Estimates, from a fitted model

For each compound: ML-estimated band gap [electron volts]; ML-estimated temperature of fusion [K]; ML-estimated average atomic volume [Å³]; ML-estimated Debye temperature θ_D [kelvins]; ML-estimated thermal conductivity λ [W m⁻¹ K⁻¹]
Ta2K3PSe11: 1.67 945 28.2 152 0.71
Na0.94LiZnSn0.06S2: 2.97 1186 18.77 343 1.86
Pt3Li2Rb6C2O13: 2.56 1109 15.98 238 1.32
Ag3AsSe3S: 1.23 793 23.9 160 0.266
Nd3O4: 4.20 2476 15.72 348 3.24
Ag2Sc2GeSe6: 1.32 1187 23.0 216 0.73
Ba0.15Zn0.85O (P63mc): 3.39 1918 13.44 371 4.39
CoBaSeO: 1.27 1605 21.1 239 1.95
TlIn0.9S2Bi0.1: 1.99 1020 24.3 183 0.63
Zr3La4O12 (R-3): 5.08 2521 14.21 472 2.58
Cs2Li2La10O17: 5.07 2005 16.62 333 1.37
Mg7P5.8As0.2H4O24: 7.43 1251 10.37 619 3.06
In0.75Ga0.25CuGeSe4: 1.46 1076 24.4 225 1.70
ZrBr2.9716Cl0.2584: 1.02 800 31.0 148 0.94
Rb2Ti0.7Sn0.3I6: 0.96 710 42.1 106 0.342
Sr2ZnSi1.95Ge0.05S7: 3.97 1352 23.3 314 1.18
K0.9Rb0.1SbS2O8: 4.59 764 14.54 276 1.59
Na0.03Li0.97VHgO4: 2.99 1015 12.74 290 1.54
Ba4Sc2Ti2Ge2O15: 3.87 1822 14.18 428 1.78
Cd2MoCO7: 3.85 1142 13.33 302 1.55
Mn0.65Mg0.35S: 2.94 1650 18.12 390 2.68
InK3As2: 0.95 991 33.2 193 1.27
YbLa3Ba4O10: 4.03 2169 18.30 323 1.50
Ni0.9Fe0.1O: 3.72 1949 9.26 585 13.0